Rough figures, taken from calculations and perturbed at random.

The value we adopt for the approximate HSE06 hybrid DFT transition level above valence band (0/-1) of a Ca-site vacancy (V_Ca) in CaF2 (Fm-3m) (remark: the host may rearrange around v_Ca(0)) is about 1.5 eV.
For B vacancy in cubic BAs (F-43m), the transition level above valence band (-2/-3) at the approximate r2SCAN meta-GGA level of theory is about 1.20 eV.
With approximate r2SCAN meta-GGA, the transition level above valence band (+1/0) for the Cu–Ge complex (Cu_i–Ge_Si) in Si-I is 0.86 eV.
The approximate r2SCAN meta-GGA prediction for the transition level above valence band (-1/-2) of the vacancy–vacancy complex (V_O–V_O) in baddeleyite (ZrO2) is about 4.71 eV.
According to approximate r2SCAN meta-GGA, the transition level above valence band (0/-1) for the Cl–Be complex (Cl_C–Be_Si) in 4H-SiC (P63mc) equals 2.24 eV.
Based on approximate PBE0, the transition level above valence band (+3/+2) for Si on N's site next to Ti on Si's site in β-Si3N4 (P63/m) is estimated at 1.22 eV.
The table lists the approximate HSE06 hybrid DFT transition level above valence band (0/-1) for Ga replacing Si (Ga_Si) in α-quartz SiO2 (P3221) as 1.4 eV.
For the H–Na complex (H_i–Na_Mg) in B1 MgO, we find the approximate HSE06 hybrid DFT transition level above valence band (0/-2) to be 5.62 eV.
At the approximate r2SCAN meta-GGA level, the transition level above valence band (+1/0) for Hf replacing Al (Hf_Al) in θ-Al2O3 is about 4.96 eV.
Next is the N–Ga complex (N_O–Ga_Zn) in InGaZnO4 (P2/m, an ordered alloy), where approximate HSE06 hybrid DFT puts the transition level above valence band (+1/0) at 1.4 eV.
